Surrogate-model predictions

When the Cd_Si-V_Si pair in CoSi2 (fluorite-type) is calculated with ML-r2SCAN, the migration enthalpy is 1.97 eV. We ran surrogate HSE06 on the first-neighbour pair formed by P substituting for O and a single Te atom replacing O in bixbyite In2O3 and found that its energy lowering upon pairing, P_O(+5) + Te_O(+2) → P_O–Te_O(+7) is -1.55 eV. We ran ML-estimated HSE06 on the first-neighbour pair formed by substitutional Cu on the Al site and an extra H atom between lattice sites in alpha-Al2O3 (space group R-3c) and found that its energy released by the reaction Cu_Al(-2) + H_i(+1) → Cu_Al–H_i(-1) is 1.89 eV. We ran ML-predicted HSE06 on the Te_O substitutional defect as a nearest neighbour of substitutional Mg on the Si site in α-quartz SiO2 and found that its binding energy with the Fermi level at mid-gap is 2.39 eV. We ran surrogate HSE06 on Mg occupying one Si site immediately neighbouring an interstitial Si atom in diamond cubic Si (space group Fd-3m) (remark: shallow levels aren't counted) and found that its (+2/+1) level measured from the valence band maximum is 0.53 eV. We ran estimated HSE06 on F on N's site next to S on N's site in wurtzite GaN (remark: shallow levels aren't counted) and found that its ε(+3/+1) referenced to the valence band edge is 1.94 eV. When a pair made of a native C interstitial and the vanadium interstitial in cubic diamond (C) is calculated with ML-estimated HSE06 hybrid DFT (remark: shallow levels aren't counted), the transition level above valence band (0/-1) is 4.28 eV. When Ag on Si's site next to Cl on Si's site in 4H-SiC (space group P63mc) is calculated with ML-predicted HSE06, the binding energy of the complex formed via Ag_Si(-1) + Cl_Si(+1) → Ag_Si–Cl_Si(0) is 2.43 eV. We ran ML-HSE06 on substitutional Hf on the Ga site paired with Hf occupying one Ga site at nearest-neighbour distance in beta-Ga2O3 and found that its Fermi-level-dependent binding energy at mid-gap is -0.32 eV. When La at an Al site paired with a Zr_Al substitution in wurtzite AlN is calculated with ML-estimated HSE06, the binding energy for La_Al(0) + Zr_Al(0) → La_Al–Zr_Al(0) is 0.29 eV. When vanadium migration by the interstitial mechanism in InGaZnO4 (space group P2/m) (ordered crystalline, charge +2) is calculated with estimated r²SCAN, the migration barrier is 1.12 eV. When the -1 state of interstitial P in Cu2O (space group Pn-3m) (cuprite) is calculated with ML-estimated r2SCAN, the kinetic barrier to long-range diffusion is 0.76 eV. When interstitial Mn next to interstitial Mn in rutile SnO2 is calculated with ML-HSE06, the binding energy when E_F lies at mid-gap is -0.67 eV. We ran estimated HSE06 on a nearest-neighbor pair of Ge at a Zr site and a Fe_Si substitution in ZrSiO4 (space group I41/amd) (remark: shallow levels aren't counted) and found that its transition level above valence band (-2/-3) is 5 eV. When the N interstitial in the -1 charge state in ZnO (wurtzite) is calculated with surrogate HSE06, the migration enthalpy is 1.74 eV. When N at an interstitial site in the first coordination shell of the Li_i defect in BN (space group F-43m) is calculated with estimated HSE06, the binding energy associated with Li_i(+1) + N_i(+1) → Li_i–N_i(+2) is -0.22 eV. We ran ML-HSE06 on the 1NN complex of substitutional Ga on the P site with substitutional Ga on the P site in zinc-blende InP and found that its binding energy with the Fermi level at mid-gap is 0.85 eV. When Nb on Si moving with a neighbouring V_Si in C54 TiSi2 is calculated with ML-r2SCAN, the hopping barrier for long-range diffusion is 1.49 eV. We ran ML-r2SCAN on the As interstitial with charge +1 in rutile GeO2 and found that its hopping barrier for long-range diffusion is 0.99 eV. We ran ML-predicted HSE06 on iron migration by the vacancy mechanism in TiO2 (space group I41/amd) (anatase, on Ti's site, paired with a vacancy of Ti, charge -4) and found that its diffusion barrier is 2.22 eV. We ran ML-estimated r2SCAN on C_As–V_As pair, q = 0 in AlAs (space group F-43m) (zinc-blende) and found that its migration energy is 2.61 eV. We ran surrogate HSE06 on As on O's site next to Mg on Hf's site in Hf0.5Zr0.5O2 in hafnia's polar orthorhombic form, with Hf and Zr in alternate (001) planes (remark: shallow levels aren't counted) and found that its thermodynamic charge transition level (-1/-3) from the valence band is 3.13 eV. When a complex of Na in place of one Ga atom and substitutional Nb on the Ga sublattice in zinc-blende GaAs is calculated with estimated HSE06, the binding energy (positive if they attract) (Na_Ga(-2) + Nb_Ga(+2) → Na_Ga–Nb_Ga(0)) is 1.2 eV. When Li migration by the vacancy mechanism in Ge (space group Fd-3m) (diamond-cubic, on Ge's site, paired with a vacancy of Ge, charge +1) is calculated with ML-predicted r2SCAN, the energy barrier for diffusion (excluding formation) is 0.91 eV.